Machine-learning estimates for known or invented materials (not simulated directly)

Compound  Space group  Case  Theory  Remark  Result
Bi5O7Br  #64  -  ML-r²SCAN+rVV10  -  hole mass 3.3 m_e
cesium nickel chloride (CsNiCl3)  #194  -  ML-r²SCAN+U  -  estimated band gap 3.52 eV
amorphous Ge28Sb24S29Se19  -  -  ML-r²SCAN with HSE06's shift  a learned potential made the glass; this method failed a lab check  estimated Tauc gap 0.88 eV
Mn  #213  single rhodium impurity atom  ML-r²SCAN  -  heat of solution from its element -0.98 eV
sodium chromium zirconium sulfide (Na2CrZr2S6)  #1  -  ML-r²SCAN  -  shear modulus 25.7 GPa
β-Al0.5In0.5GaO3/β-In0.25Ga1.75O3 on β-Al0.5Ga1.5O3(001)  -  -  an ML model of a dielectric-dependent hybrid + SOC  this method failed a lab check  hole barrier from the first layer into the second 0.23 eV
La9Ta5O5  P4/n  (001) surface  ML-RPBE  -  adsorption energy of N by RPBE -1.61 eV
BaAg  Pnma  (112) surface  ML-RPBE  -  work function 2.42 eV
Sr3Al2As4  C2/c  -  ML-HSE  -  formation energy -1.12 eV per atom
Rb2CO3  P21/c  -  ML-r²SCAN  -  electronic permittivity 2.33
(11-1)-oriented Ir2NiZn2Zr6F surface  #11  -  ML-r²SCAN  -  work function 3.69 eV
TiSn4O10  P-1  Sn and Ti on each other's sites, charge: 0  ML-r²SCAN  -  energy to exchange two nearby atoms -0.12 eV
cubic V3Si(100)/rhombohedral AgInO2(01-12) Schottky contact  -  -  ML-r²SCAN+rVV10 with HSE06 band edges  this method failed a lab check  electron barrier -0.16 eV
SnO(WO4)  Pnma  -  ML-HSE  -  static dielectric constant 8.9
copper silicide (Cu3Si)  #139  (301)-oriented surface  ML-r²SCAN  -  work function 4.84 eV
intermetallic Pd12InAl3  #123  -  ML-r²SCAN  -  plasma frequency 4.53 eV
Ba5Sr5Al12O28  Pbcn  Al on Sr's site  ML-HSE  further charges may be stable  transition level above valence band (+1/0) 4.51 eV
intermetallic Ba4InGa  #123  neutral point defect V_Ga, Ga-rich regime  ML-r²SCAN  -  formation energy 0.76 eV
intermetallic Sr2Au6Ga3  #167  -  ML-r²SCAN  -  estimated band gap 0.00 eV
titanium silver arsenide (Ti2AgAs)  #141  -  ML-r²SCAN  -  formation energy -0.52 eV per atom
amorphous GeSiTeSe (atomic ratio Ge:Si:Te:Se = 14:11:46:29)  -  -  an ML model of a learned potential  -  density 4.52 g/cm³
amorphous Si21.7Al12.5Ga1.4O64.3  -  -  ML-r²SCAN+rVV10  a learned potential made the glass  formation energy -2.98 eV/atom
zinc calcium hafnium oxide (ZnCa3Hf4O12)  #6  -  ML-r²SCAN  without LO-TO splitting  highest zone-center phonon frequency 786 cm⁻¹
Ga(010) contact to ML h-BN  -  -  ML-r²SCAN+rVV10 with HSE06 band edges  this method failed a lab check  electron barrier 3.26 eV